Surrogate-model predictions

| compound | theory | remark | W$_{sep}$ [J m-2] |
|---|---|---|---|
| cubic VRh$_3$(111)/cubic Ir(111) | ML-estimated r2SCAN+rVV10 | - | 5.92 |
| monoclinic MnPS$_3$(001)/orthorhombic Ag$_2$SO$_4$(001) | ML-estimated r2SCAN+rVV10 | - | 0.42 |
| interface between RuAl(110) and VSi$_2$(11−21) | ML-estimated r2SCAN+rVV10 | this method has passed no lab check, and failed one on pairs that react | 4 |
| cubic LiTl(110)/cubic Rb$_2$O(111) | ML-estimated r2SCAN+rVV10 | this method failed a lab check: work of separation | 0.33 |
| P-3m1 Ta2C(0001) on P63/mcm Zr5Si3(0001) | ML-estimated r2SCAN+rVV10 | - | 4.53 |
| interface between Cd(0001) and Si-ended CoSi(111) | ML-estimated r2SCAN+rVV10 | this method has passed no lab check, and failed one on pairs that react | 1.85 |
| cubic Th(111)/cubic HfO$_2$(111) | ML-estimated r2SCAN+rVV10 | this method failed a lab check: work of separation | 1.94 |
| Pnma PtSi(011) on P-3m1 SiTe2(10-10) | ML-estimated r2SCAN+rVV10 | - | 1.16 |
| orthorhombic LaLuO$_3$(001)/cubic Mg$_3$P$_2$(110) | ML-estimated r2SCAN+rVV10 | - | 1.83 |
| cubic Au(110)/cubic BaNbO$_3$(100) | ML-estimated r2SCAN+rVV10 | - | 1.82 |
| cubic Nb(110)/orthorhombic NiGe(001) | ML-estimated r2SCAN+rVV10 | - | 3.57 |
| orthorhombic AlO$_2$H(100)/cubic GeTe(110) | ML-estimated r2SCAN+rVV10 | - | 0.38 |
| P-3m1 MgBe2N2(10-11) on Fm-3m Tl2PtCl6(111) | ML-estimated r2SCAN+rVV10 | - | 0.67 |
| Cmcm ScGe(001) on P-4m2 Si3Ge(112) [diamond structure (110)] | ML-estimated r2SCAN+rVV10 | this method failed a lab check: work of separation | 1.97 |
| cubic ScPd$_3$(111)/hexagonal WSe$_2$(0001) | ML-estimated r2SCAN+rVV10 | this method failed a lab check: work of separation | 1.17 |
| cubic CuI(111)B/cubic AlSb(111)A | ML-estimated r2SCAN+rVV10 | - | 0.88 |
| orthorhombic FeAs$_2$(010)/trigonal MgBe$_2$N$_2$(0001) | ML-estimated r2SCAN+rVV10 | - | 0.58 |
| tetragonal TiGa$_3$(101)/trigonal Zr$_5$Te$_6$(10-10) | ML-estimated r2SCAN+rVV10 | - | 1.81 |
| P4/mmm TiAl(001) on Fm-3m K2SiF6(111) | ML-estimated r2SCAN+rVV10 | this method failed a lab check: work of separation | 0.14 |
| hexagonal Ru$_7$B$_3$(10-10)/cubic V(110) | ML-estimated r2SCAN+rVV10 | - | 5.93 |
| cubic Ta(110)/cubic Mo$_3$Al$_2$C(100) | ML-estimated r2SCAN+rVV10 | - | 4.93 |
| monoclinic Nb$_6$C$_5$(021)/tetragonal Hf$_3$Te$_2$(001) | ML-estimated r2SCAN+rVV10 | - | 1.02 |
| Pm-3m VIr3(100) on Pm-3m SrTiO3(100) | ML-estimated r2SCAN+rVV10 | this method failed a lab check: work of separation | 3.83 |
| interface between AgMg(110) and IrO$_2$(101) | ML-estimated r2SCAN+rVV10 | this method has passed no lab check, and failed one on pairs that react | 2.77 |